Surrogate-model predictions for real and hypothetical materials:

When W7Tc5Ge2Si22 [P4/mmm] is calculated with ML-r²SCAN, the bulk modulus is 234 GPa.
When amorphous Fe61P22Li17 oxide is calculated with ML-r²SCAN+rVV10 (remark: a learned potential made the glass), the Young's modulus is 75 GPa.
When CaAu4InSn2 [R-3m] is calculated with ML-r²SCAN, the predicted band gap is 0.00 eV.
When amorphous As0.23Sb0.1Se0.67 is calculated with ML-HSE06 (remark: a learned potential made the glass), the predicted gap without tail states is 1.96 eV.
When Mg2MnO6 [P-1] is calculated with ML-r²SCAN+U+rVV10, the mean electron mass is 8.8 m_e.
We ran ML-r²SCAN on the Pd–W exchange defect in WPt9Pd2 [P4332] (charge: 0) and found that its energy to exchange two nearby atoms is 0.25 eV.
When amorphous In0.18As0.09S0.73 is calculated with ML-r²SCAN (remark: a learned potential made the glass), the static dielectric constant is 11.2.
When Rh migration by the vacancy mechanism in CoRh3 [P-6m2] (path: the easiest) is calculated with ML-r²SCAN on a learned potential's paths, the migration barrier is 1.50 eV.
When amorphous Ge0.45Se0.27S0.28 is calculated with ML-r²SCAN with HSE06's shift (remark: a learned potential made the glass; this method failed a lab check), the predicted Tauc gap is 1.19 eV.
When NaTmSiO4 [Pbcm] is calculated with ML-r²SCAN+rVV10, without spin-orbit coupling, averaged at 300 K, over all directions, the mean hole mass is 3.22 mₑ.
When YCS (11-1) [C2/m] (from the bulk band edges) is calculated with ML-HSE06, the ionization energy is 6.49 eV.
We ran ML-r²SCAN with HSE06 band edges on an aluminum substitutional on germanium in germanium dioxide (GeO2) [P42/mnm] (remark: further charges may be stable) and found that its transition level above valence band (+1/0) is 0.01 eV.